Output of a DFT surrogate for materials that may not exist (not first-principles results)

Within ML-r²SCAN, IrZr4Ge [#65] is found to have a mean sound speed of 2.5 km/s.
AgP [#14] was studied in ML-r²SCAN, where its mean sound speed equals 2.2 km/s.